Approximate values from a learned model for possibly hypothetical materials:

ML-r²SCAN+rVV10 predicts that Li₃TaBi₈O₁₆ [C222, no. 21] has a magnetic moment of 0.00 μB per atom.